These calculated values have been blurred a little, so none is exact

[approximate HSE06] monoclinic HfO2 [P21/c], Sc on Hf's site next to a vacancy of O: pair binding energy at total charge -2 = -0.64 eV
[approximate HSE06] HfZrO4 [Pc], interstitial H paired with one C atom in place of a host O atom at nearest-neighbour distance, an ordered alloy: energy released by the reaction C_O(-2) + H_i(+1) → C_O–H_i(-1) = 1.68 eV
[approximate HSE06] monoclinic ZrO2, La on Zr's site next to N on O's site (remark: the host may rearrange around La_Zr–N_O(+6); La_Zr–N_O(+6) may not be converged; the host may rearrange around La_Zr(+2)): complex binding energy with E_F at the host's own trapped hole's level = 1.13 eV
[approximate HSE06] 4H-SiC, single Mg atom replacing Si directly beside one Al atom in place of a host Si atom: stabilization energy of the pair in Al_Si(-1) + Mg_Si(-1) → Al_Si–Mg_Si(-2) = -0.65 eV
[approximate HSE06] β-Ga2O3, first-neighbour pair formed by an extra Li atom between lattice sites and Li at a site normally held by Ga: charge-conserving binding energy for Li_Ga(-1) + Li_i(+1) → Li_Ga–Li_i(0) = 1.3 eV